Estimates for ideal, clean interfaces

According to ML-r2SCAN+rVV10, the WC-type MoP(10-11)/cubic ZrMo2(110) interface has a work per unit area to separate the interface into two free surfaces of 4.47 J/m^2. According to ML-r2SCAN+rVV10, the trigonal Ti3O(0001)/cubic CsHgF3(110) interface (remark: this method failed a lab check: work of separation) has a work per unit area to separate the interface into two free surfaces of 4.53 J/m^2. At the ML-r2SCAN+rVV10 level, I4/mcm W5Si3(110) on P4/mmm MnAl(001) shows a work per unit area to separate the interface into two free surfaces of 4.32 J/m^2. According to ML-r2SCAN+rVV10, the cubic Sr3SnO(100)/monoclinic LuNbO4(010) interface (remark: this method failed a lab check: work of separation) has a work per unit area to separate the interface into two free surfaces of 1.49 J/m^2. At the ML-r2SCAN+rVV10 level, the trigonal MgAl2C2(0001)/trigonal CaMg2As2(0001) interface shows a work per unit area to separate the interface into two free surfaces of 0.81 J/m^2. According to ML-r2SCAN+rVV10, the TiSi2(010) (Fddd)/hexagonal LaSeF(10-10) interface (remark: this method failed a lab check: work of separation) has a work per unit area to separate the interface into two free surfaces of 0.89 J/m^2. According to ML-r2SCAN+rVV10, Cmcm ZrSi(010) on F-43m BeSe(100) (remark: this method failed a lab check: work of separation) has a work per unit area to separate the interface into two free surfaces of 1.52 J/m^2. At the ML-r2SCAN+rVV10 level, I41/amd YSi2(103) on Fm-3m LaSe(100) shows a work per unit area to separate the interface into two free surfaces of 1.15 J/m^2.